Machine-learning estimates for possibly hypothetical materials (not first-principles results):

At the ML-HSE06 hybrid DFT level, Rb₃Ba₄YH₂F₁₂ (space group P3, trigonal) shows an estimated band gap Eg of 6.07 eV.
At the ML-HSE06 hybrid DFT level, lithium gold iodide (LiAuI₄) (space group P2₁/c, monoclinic) shows an estimated band gap Eg of 1.19 eV.